Source of all values: a machine-learned model estimating the named method's output, not calculations or measurements. Some random noise has been added.

Here the binding energy (positive if they attract) (between neutral defects) for S on Te's site next to interstitial Na in ZnTe (F-43m) is given by ML-predicted hybrid DFT (HSE06) as 0.8 eV.
We consider Al on Ge's site next to Li on Ge's site in zinc-blende SiGe (F-43m, an ordered alloy), for which the ML-predicted hybrid DFT (HSE06) pair binding energy (neutral pair from neutral constituents, isolated defects minus complex) is 0.58 eV.
Note that the ML-predicted hybrid DFT (HSE06) binding energy (positive if they attract) (between neutral defects) for the complex formed by arsenic substituting for gallium and arsenic substituting for phosphorus in zinc-blende gallium phosphide is 0.4 eV.
With the ML-predicted hybrid DFT (HSE06) functional, the association energy (neutral defects, isolated defects minus complex) for the (Li_{i} + Ca_{Ge}) complex in α-quartz germanium dioxide works out to about 5.2 eV.
Our ML-predicted hybrid DFT (HSE06) estimate of the pairing energy for neutral defects (positive = bound) for the Ti–Cr complex (Ti<sub>i</sub>–Cr<sub>i</sub>) in ZnTe (F-43m, #216) is 2.32 eV.
For a Ca_Ge-Cd_Ge pair in zinc-blende SiGe (F-43m, cubic, ordered alloy structure), we find the ML-predicted hybrid DFT (HSE06) association energy (neutral defects, energy released on pairing) to be about 1.5 eV.
